Estimates, from a fitted model

# ML-estimated band gap [electron-volts]; ML-estimated Young modulus [GPa]; ML-estimated high-frequency dielectric constant; ML-estimated melting point [K]; ML-estimated shear modulus [gigapascals]
Zn₂FePO₆ 2.62 128 3.55 1400 47.8
La₀.₇Y₀.₃PO₃ 5.55 108 3.46 1600 42.3
CsTeCl₂.₆Br₀.₄ 2.26 17.8 3.88 640 7.0
Eu₂CuSi₂S₆O 2.03 68 5.6 1300 26.7
GeP₂ (germanium diphosphide) 1.47 76 11.1 990 31.2
Ba₃Ca₃Cu₂Ge₄S₁₅ 2.64 57 5.1 1300 22.0
Zn₃.₄Mg₀.₆Sb₃ 0.49 60 18.0 930 23.0
KVGeO4 1.99 91 3.06 1600 34.5
Ba₀.₈Sr₁.₂TaAlO₆ (I4/m, no. 87) 4.64 245 4.03 2300 99
YSb₂Se₄Cl 1.20 43.8 10.6 1000 17.6
SrNa₂Ge₀.₉Si₀.₁S₄ 3.83 43.2 4.25 1300 17.6
NaSbP₁.₅As₀.₅S₆ 2.34 26.7 6.0 750 10.8
Ba₂Os₂O₇ 0.20 115 8.8 1700 44.3
K₄MgGe₂Se₅.₅₂S₀.₄₈ 2.51 30.5 4.35 980 11.8
Co0.95Mn0.05CrO4 1.42 104 5.1 1200 42.0
HfSnN2 1.41 180 9.2 1800 74